# Predictions of a model fitted to DFT

Q: What does ML-HSE06 give for hexagonal barium orthotitanate (Ba<sub>2</sub>TiO<sub>4</sub>) (P6<sub>2</sub>22)?
A: The estimated E<sub>g</sub> is 4.99 eV.

Q: What does ML-HSE06 give for triclinic ZnGaSb<sub>3</sub>Rh<sub>3</sub>Se<sub>14</sub> (P1)?
A: The estimated E<sub>g</sub> is 0.00 eV.

Task: estimate the ML-HSE06 result for monoclinic cobalt indium titanium oxide (CoIn<sub>3</sub>Ti<sub>2</sub>O<sub>10</sub>) (P2<sub>1</sub>).
Answer: estimated E<sub>g</sub> 3.41 eV

Q: What does ML-HSE06 give for tetragonal cesium calcium arsenide (CsCaAs) (P4/nmm)?
A: The estimated E<sub>g</sub> is 2.20 eV.